silver(001) bonded to rutile-structured iridium oxide (101) was studied in ML-r2SCAN+rVV10 (remark: this method failed a lab check), where its ideal work of separation (W_sep) equals 1.62 J m-2.

lead(001) bonded to trigonal boria-structured boron oxide (01−11) was studied in ML-r2SCAN+rVV10 (remark: this method failed a lab check), where its ideal work of separation (W_sep) equals 0.20 J m-2.

Bi(0001) on Al-ended LiAlO2(101) (γ-LiAlO2 structure) was studied in ML-r2SCAN+rVV10 (remark: this method failed a lab check), where its ideal work of separation (W_sep) equals 0.38 J m-2.

Within ML-r2SCAN+rVV10, osmium(0001) bonded to Ti-ended 312 MAX-structured titanium silicon carbide (0001) (remark: this method failed a lab check) is found to have an ideal work of separation (W_sep) of 5.93 J m-2.

Sb(0001) on TaC(001) (rock salt structure) was studied in ML-r2SCAN+rVV10 (remark: this method failed a lab check), where its ideal work of separation (W_sep) equals 0.72 J m-2.

Within ML-r2SCAN+rVV10, Mg(0001) on MoSi-ended Mo5Si3(110) (W5Si3 structure) (remark: this method failed a lab check) is found to have an ideal work of separation (W_sep) of 2.39 J m-2.

Within ML-r2SCAN+rVV10, CuPd(110) bonded to B-ended aluminium diboride-structured tantalum diboride (0001) (remark: this method failed a lab check) is found to have an ideal work of separation (W_sep) of 3.56 J m-2.

Within ML-r2SCAN+rVV10, NiAl(110) on TiSi2(001) (C49 structure) (remark: this method failed a lab check) is found to have an ideal work of separation (W_sep) of 2.94 J m-2.

Within ML-r2SCAN+rVV10, calcium(001) bonded to MnP-structured platinum silicide (210) (remark: this method failed a lab check) is found to have an ideal work of separation (W_sep) of 2.45 J m-2.

zinc(0001) bonded to anti-rutile-structured dititanium nitride (101) was studied in ML-r2SCAN+rVV10 (remark: this method failed a lab check), where its ideal work of separation (W_sep) equals 2.59 J m-2.

CuZn(110) bonded to BaO-ended cubic perovskite-structured barium stannate (001) was studied in ML-r2SCAN+rVV10 (remark: this method failed a lab check), where its ideal work of separation (W_sep) equals 0.71 J m-2.

Within ML-r2SCAN+rVV10, Pd(001) on MoSi2(101) (molybdenum disilicide structure) (remark: this method failed a lab check) is found to have an ideal work of separation (W_sep) of 4.47 J m-2.

platinum(111) bonded to β-NaFeO2-structured lithium gallate (010) was studied in ML-r2SCAN+rVV10 (remark: this method failed a lab check), where its ideal work of separation (W_sep) equals 1.46 J m-2.

Within ML-r2SCAN+rVV10, Ga(010) on SrMoO4(112) (scheelite structure) (remark: this method failed a lab check) is found to have an ideal work of separation (W_sep) of 0.64 J m-2.

Within ML-r2SCAN+rVV10, potassium(110) bonded to rock salt-structured zirconium carbide (001) (remark: this method failed a lab check) is found to have an ideal work of separation (W_sep) of 0.60 J m-2.

Within ML-r2SCAN+rVV10, La(001) on V-ended V3Si(111) (A15 structure) (remark: this method failed a lab check) is found to have an ideal work of separation (W_sep) of 2.70 J m-2.